Machine-learning estimates, not calculations

HfO2 (Pca21), nearest-neighbor pair of a Be interstitial and Si replacing a Hf atom by ML-HSE06 => binding energy when E_F lies at the host's own trapped hole's level 0.51 eV
low quartz (SiO2), interstitial H next to interstitial Na by ML-HSE06 => energy lowering upon pairing, H_i(-1) + Na_i(+1) → H_i–Na_i(0) 1.76 eV
silicon, manganese interstitial beside an arsenic atom occupying a silicon site by ML-HSE06 => neutral-state association energy 0.36 eV
baddeleyite (ZrO2), In_Zr-Mn_i complex by surrogate HSE06 => complex binding energy, In_Zr(-1) + Mn_i(0) → In_Zr–Mn_i(-1) 0.25 eV
3C-SiC, complex of a vacant carbon site and an extra, interstitial cobalt atom by surrogate HSE06 => binding energy for v_C(0) + Co_i(+1) + e⁻ → v_C–Co_i(0) 2.05 eV
wurtzite GaN (P63mc), Ni interstitial paired with one Li atom in place of a host Ga atom at nearest-neighbour distance by ML-estimated HSE06 => binding energy (Fermi level at the valence band's top) 1.98 eV
B4 ZnO, Si on the Zn sublattice in the first coordination shell of substitutional Sr on the Zn site by ML-HSE06 => binding energy (positive if they attract) (Fermi level at mid-gap) 0.16 eV
sapphire (Al2O3), F on O's site next to interstitial Be by ML-estimated HSE06 => pair binding energy (F_O(+1) + Be_i(+2) → F_O–Be_i(+3)) -0.8 eV
zinc-blende GaAs, nearest-neighbour pair of one In atom in place of a host Ga atom and the C-on-As substitution by surrogate HSE06 => binding energy in the neutral charge state 0.07 eV